Machine-learned estimates follow: all values approximate what the named method would give, and none is a calculation or measurement. Some random noise has been added.

At the estimated HSE06 level, the binding energy (separated minus paired, all defects neutral) for one Cu atom in an interstitial position and an interstitial Na atom on neighbouring sites in SiGe, ordered as zinc blende (the real alloy is random) is 0.6 eV.
When a dopant-vacancy complex of composition Zn2V in Si after capturing a single B interstitial (remark: all defects neutral) is treated with estimated HSE06, the stepwise interstitial binding energy is 4.99 eV.
When SiGe, ordered as zinc blende (the real alloy is random) containing Li at a site normally held by Ge and a single Pt interstitial as nearest neighbours is treated with estimated HSE06, the binding energy (cost of moving the two defects far apart, all species neutral) is 4.4 eV.
If estimated HSE06 is used for SiGe, ordered as zinc blende (the real alloy is random) containing Mg occupying one Ge site and one B atom in an interstitial position as nearest neighbours (remark: all defects neutral), the resulting defect-pair binding energy is about 4.0 eV.
For a system consisting of Ni at a site normally held by Ge and Cd occupying one Ge site in adjacent positions in the Ge lattice, the estimated HSE06 association energy (energy released on pairing, with all species neutral) is 0.9 eV.
Modelling a pair of adjacent defects in silicon comprising a single Hf atom replacing Si and a single O interstitial (remark: all defects neutral) with estimated HSE06, one finds that the defect-pair binding energy is 1.7 eV.
For the capture energy (drop in energy on adding one neutral interstitial to the neutral cluster) of a vacancy whose nearest neighbours include four In in Ge with one Cu atom in an interstitial position attached, estimated HSE06 yields about 1.5 eV.
If estimated HSE06 is used for Ag at an interstitial site bound to the Mg2V cluster in silicon (remark: all defects neutral), the resulting interstitial-to-cluster binding energy is about 3.1 eV.
In the estimated HSE06 description of a vacancy decorated with three N and one Bi on adjacent substitutional sites in Si, the vacancy-dopant cluster binding energy (amount by which the neutral cluster lies below all its isolated neutral parts) is 9.6 eV.
The pair binding energy (neutral charge states, negative if unbound) for Ge (Fd-3m) containing interstitial Mn and the Ti_Ge substitutional defect as nearest neighbours, according to estimated HSE06, is 2.79 eV.
For a system consisting of N on a host lattice site directly beside one W atom in an interstitial position in silicon, the estimated HSE06 complex binding energy (sum of the two neutral formation energies minus that of the neutral pair) is 1.9 eV.
The estimated HSE06 pair dissociation energy (energy needed to split the neutral pair into isolated neutral defects) for the 1NN complex of substitutional F on the Ge site with H occupying one Si site in SiGe, ordered as zinc blende (the real alloy is random) is 2.5 eV.
We report the estimated HSE06 incremental binding energy (separate cluster and interstitial minus the combined complex, all neutral) for a cluster of three Mg substituted next to a vacancy in Ge after capturing interstitial Li as 1.34 eV.
When substitutional Re on the Si site as a nearest neighbour of substitutional Na on the Si site in SiGe, ordered as zinc blende (the real alloy is random) (remark: all defects neutral) is treated with estimated HSE06, the pair binding energy is 0.9 eV.
